Output of a DFT surrogate for known or invented materials (not calculations)

Crystal & Space group & Functional & E_onset (direct absorption, α = 10/μm) [eV] \\
\hline
Be₂NiF₆ & P6₃ & ML-r2SCAN shifted to the HSE06 gap & 7.95 \\
Ag2BeCr2O8 & P-1 & ML-r2SCAN shifted to the HSE06 gap & 2.75 \\
Cs₂TlPuBr₆ & P3̄m1 & ML-r2SCAN+rVV10 shifted to the HSE06 gap & 5.80 \\
K₂GeI₂Cl₂ & I4/mmm & ML-r2SCAN+rVV10 shifted to the HSE06 gap & 2.77 \\
Ca₂ScPaS₆ & R3 & ML-r2SCAN+rVV10 shifted to the HSE06 gap & 3.40 \\
O₇H₃Cl₂N & C2/m & ML-r2SCAN+rVV10 shifted to the HSE06 gap & 7.64 \\
Rb4MgBr6 & R-3c & ML-r2SCAN+rVV10 shifted to the HSE06 gap & 6.10 \\
LiTl2InCl6 & Fm-3m & ML-r2SCAN+rVV10 shifted to the HSE06 gap & 5.17 \\
K2RbGa3P6O21 & P2/m & ML-r2SCAN+U shifted to the HSE06 gap & 8.28 \\
K2BaSrC3O9 & C2/c & ML-r2SCAN shifted to the HSE06 gap & 8.09 \\
BaAl2ZrO6 & P-1 & ML-r2SCAN shifted to the HSE06 gap with spin–orbit coupling & 6.48 \\
pyrochlore Y₂Ru₂O₇ & - & ML-r2SCAN shifted to the HSE06 gap & 2.13 \\
K7RbHg4Se4 & P1 & ML-r2SCAN+rVV10 shifted to the HSE06 gap & 2.49 \\
HfP₂Se₆ & C2 & ML-r2SCAN+rVV10 shifted to the HSE06 gap & 2.71 \\
ordered Ga₀.₅Al₀.₅SiSe & P3̄m1 & ML-r2SCAN+rVV10 shifted to the HSE06 gap & 3.09 \\
Cs₂SbTeOF₇ & Cmcm & ML-r2SCAN shifted to the HSE06 gap & 5.82 \\
Tl₂CuPdO₆ & P2₁/c & ML-r2SCAN shifted to the HSE06 gap & 1.98 \\
C₆H₁₈Cl₂N₁₈NiO₄ & P3 & ML-r2SCAN shifted to the HSE06 gap & 6.66 \\
BaBiO(VO₄) & P1̄ & ML-r2SCAN shifted to the HSE06 gap with spin–orbit coupling & 4.28 \\
Co₁₃O₁₅ & P1̄ & ML-r2SCAN+U shifted to the HSE06 gap & 2.43 \\
ordered LiTa₀.₂₅Nb₀.₇₅O₃ & R3 & ML-r2SCAN shifted to the HSE06 gap & 5.28 \\
LuIrBr6 & C2 & ML-r2SCAN+rVV10 shifted to the HSE06 gap & 3.78 \\
Rb6Sn6Pd2Pt & P4/nmm & ML-r2SCAN+rVV10 shifted to the HSE06 gap & 1.39 \\
K₁₄Cu₁₂O₁₃ & Pm3̄m & ML-r2SCAN+U shifted to the HSE06 gap & 3.82 \\
C₁₂H₂₂N₂O₃S & Pc & ML-r2SCAN+rVV10 shifted to the HSE06 gap & 5.43 \\
Be₂CON₂ & Cmc2₁ & ML-r2SCAN+rVV10 shifted to the HSE06 gap & 6.54 \\
KAg₂F₇ & C2/c & ML-r2SCAN shifted to the HSE06 gap & 3.39 \\
BaAl₂ON₂ & Pca2₁ & ML-r2SCAN+rVV10 shifted to the HSE06 gap & 4.78 \\
ZrSn₂O₆ & C2/m & ML-r2SCAN shifted to the HSE06 gap & 5.55 \\
BaGeO₂(SO₄) & P2₁/c & ML-r2SCAN shifted to the HSE06 gap & 7.24 \\
Cu₂BeGeTe₄ & I4̄ & ML-r2SCAN+rVV10 shifted to the HSE06 gap & 1.46 \\
Ag₂Nb₄O₁₁ & R3c & ML-r2SCAN shifted to the HSE06 gap & 4.12 \\